Machine-learning estimates, not calculations

formula & functional & work of separation [J/m^2] \\
\hline
Pb$_2$ZrTiO$_6$(100) [perovskite (110)]/orthorhombic BaTiO$_3$(010) interface & ML-estimated r²SCAN+rVV10 & 2.7 \\
ZrTe$_3$(001)/TiW(100) [bcc (100)] interface & ML-estimated r²SCAN+rVV10 & 2.3 \\